orthorhombic CrSi6Al (Cmmm) / ML-r2SCAN / log moment slope with log volume: 3.00
tetragonal BaCrRuP2 (I-4m2) / ML-r2SCAN / log moment slope with log volume: 0.83
monoclinic C10H16MnO9S (P21) / ML-r2SCAN+rVV10 / log moment slope with log volume: 0.01
SrMo2SnAs6 (P1) / ML-r2SCAN / log moment slope with log volume: 2.29
Ru2MnAl (P4/mmm) / ML-r2SCAN / log moment slope with log volume: 1.27
cubic HoCu3Mn4O12 (Im-3) / ML-r2SCAN+U (remark: 4f moments left out) / log moment slope with log volume: 0.69
orthorhombic MgMn2SbN (Cmcm) / ML-r2SCAN / log moment slope with log volume: 0.63
Ag3PdCr8Bi16 (R3m) / ML-r2SCAN / log moment slope with log volume: 0.64